Machine-learning estimates, not calculations

## perovskite Ti3AlC (100) grown on monoclinic Ga2O3 (100)
surrogate r2SCAN+rVV10 results
remark: this method failed a lab check: work of separation
W_sep: 2.59 J/m2

## Fm-3m ZrC(100) on Fm-3m Pd(100)
surrogate r2SCAN+rVV10 results
W_sep: 3.19 J/m2

## Pb (001) bonded to Ta-terminated Ta2N (0001)
surrogate r2SCAN+rVV10 results
remark: this method has passed no lab check, and failed one on pairs that react
W_sep: 2.56 J/m2

## Heusler Co2MnGe (110) grown on tetragonal V3B2 (201)
surrogate r2SCAN+rVV10 results
W_sep: 5.19 J/m2

## rhombohedral GaBO3 (10-11) grown on trigonal BeF2 (10-10)
surrogate r2SCAN+rVV10 results
W_sep: 1.03 J/m2

## Fd-3m MgAl2O4(110) on Pnma SrSnO3(001)
surrogate r2SCAN+rVV10 results
W_sep: 2.84 J/m2

## rhombohedral PrAlO3 (10-14) grown on HfO2 (010) (Pbca)
surrogate r2SCAN+rVV10 results
W_sep: 2.37 J/m2

## monoclinic Nb2Se (100) grown on hexagonal Hf5Ge3 (10-10)
surrogate r2SCAN+rVV10 results
W_sep: 2.87 J/m2

## B27-TiB (001) grown on rhombohedral HgIn (01-12)
surrogate r2SCAN+rVV10 results
W_sep: 2.47 J/m2

## Sr (111) bonded to rutile-structured GeO2 (100)
surrogate r2SCAN+rVV10 results
remark: this method failed a lab check: a work of adhesion's change between two substrates
W_sep: 2.35 J/m2

## tetragonal Fe2B (001) grown on tetragonal NiSi3P4 (102)
surrogate r2SCAN+rVV10 results
remark: this method failed a lab check: work of separation
W_sep: 3.05 J/m2

## Fm-3m KBr(110) on F-43m HfPdSn(110)
surrogate r2SCAN+rVV10 results
W_sep: 0.92 J/m2